About these data: all values are estimated by a machine-learned model of the named method and are neither calculated nor measured. Some random noise has been added.

Within the ML-estimated r2SCAN approximation, the relaxed separation work (lower of the values for leaving the impurity on the film or on the substrate) for the Cr(110)/ThO2(110) (fluorite structure) stack with O at a coverage of 3/4 ML between the layers (remark: not checked against measurements) takes the value about 0.65 J/m2.
We report the ML-estimated HSE06 binding energy (separated minus paired, all defects neutral) for the first-neighbour pair formed by an interstitial Ru atom and an interstitial Ni atom in GaP (F-43m) as 0.62 eV.
For a system consisting of Bi on the Si sublattice at the interface that Si(001) forms with Zr5Ge3 (remark: an idealized interface), the ML-estimated r2SCAN bulk-to-interface transfer energy (dopant energy at the best interface site minus that in the semiconductor) is -1.96 eV.
Within ML-estimated r2SCAN, the minimum segregation energy (interface minus semiconductor interior, at the most favourable site) for an interface between In (body-centred tetragonal) and Ge(001) containing N on the Ge sublattice (remark: an idealized interface) comes to about -1.7 eV.
Within ML-estimated r2SCAN+rVV10, the separation energy per unit area (after relaxation, impurity kept on the side that minimizes the energy) for Ni(111) on NiGe(210) (MnP structure) with 1/3 ML of Mg between them (remark: this method has passed no lab check, and failed one on pairs that react) comes to 2.90 J/m2.
We report the ML-estimated r2SCAN best-site segregation energy for one Zn atom in an interstitial position at the Si(111) face beneath a layer of Pt2Ge (remark: an idealized interface) as -2.0 eV.
For the neutral-pair binding energy of Li substituting for Si and Se at a site normally held by O side by side in zircon, ZrSiO4, ML-estimated HSE06 yields 5.6 eV.
For reference, the ML-estimated HSE06 incremental interstitial binding energy for an interstitial Cl atom attached to a cluster of two S substituted next to a vacancy in silicon (remark: all defects neutral) is 3.8 eV.
Using ML-estimated r2SCAN, we find that the relaxed work of separation for C-ended WC(0001) (tungsten carbide structure) covered first with 9.6 atoms/nm² of Mn and then with Cr(110) (remark: not checked against measurements) is about 4.46 J/m².
For the Ge_Si substitutional defect at the interface that Si(111) forms with Fe3Si (D03) (remark: an idealized interface), the segregation energy per dopant atom at the ML-estimated r2SCAN level of theory is 0.2 eV.
Turning to an extra Zr atom between lattice sites paired with Sn on a host lattice site at nearest-neighbour distance in Si, the ML-estimated HSE06 pair binding strength (energy by which the neutral pair lies below its separate neutral constituents) amounts to 0.57 eV.
The short answer is that the ML-estimated HSE06 sequential binding energy (energy with which the preformed neutral cluster holds one further neutral interstitial) for a dopant-vacancy complex of composition Mg4V in Ge (Fd-3m) with one Au atom in an interstitial position attached is 3.7 eV.
Checked the ML-estimated r2SCAN interfacial segregation energy (energy at the preferred interface site, taking the semiconductor interior as zero) for As substituting for Si where amorphous La0.6Sc0.4O1.5 meets SiGe(001) (remark: an idealized interface; a learned potential made the glass) and got about -0.37 eV.
If you need the work of separation after relaxation for the In(101)/ZrO2(111) (baddeleyite structure) interface after the addition of B at 0.62 monolayer coverage (remark: this method failed a lab check: a work of adhesion's change between two substrates), ML-estimated r2SCAN+rVV10 gives about 0.8 J/m2.
The value we adopt for the ML-estimated HSE06 neutral binding energy (referenced to the two isolated neutral defects, positive if pairing is favoured) of a complex of the As_Ga substitutional defect and the Sb vacancy at nearest-neighbour separation in GaSb (F-43m) is about 1.7 eV.
The ML-estimated r2SCAN relaxed work of separation for Cu(111) deposited over 10.7 F atoms per square nanometre on Li2SiO3(100) (lithium metasilicate structure) (remark: not checked against measurements) is 0.5 J/m².
ML-estimated HSE06 | the first-neighbour pair formed by vanadium on the Si sublattice and Nb occupying one Si site in silicon | pair binding energy (neutral charge states, negative if unbound) | 1.91 eV
The relaxed film-substrate work of separation for an overlayer of CuAu(101) on ZrO2(001) (tetragonal zirconia structure) with 1.0e15 F atoms per square centimetre at the buried interface (remark: this method failed a lab check: a work of adhesion's change between two substrates), according to ML-estimated r2SCAN+rVV10, is about 1.7 J/m².
